Machine-learning estimates, not calculations

a film of orthorhombic AuSn4(010) on MoSi2-type TaNi2(001) was studied in surrogate r2SCAN+rVV10, where its work of separation equals 2.7 J/m². F-43m CdTe(110) on P63/mmc BaAgSb(10-12) was studied in surrogate r2SCAN+rVV10, where its work of separation equals 0.9 J/m². Within surrogate r2SCAN+rVV10, a film of fcc aluminum(110) on cubic zinc sulfide (100) (remark: this method failed a lab check: work of separation) is found to have a work of separation of 1 J/m². P6/mmm BaAg5(0001) on R-3 NaBiO3(0001) was studied in surrogate r2SCAN+rVV10 (remark: this method failed a lab check: work of separation), where its work of separation equals 2.2 J/m².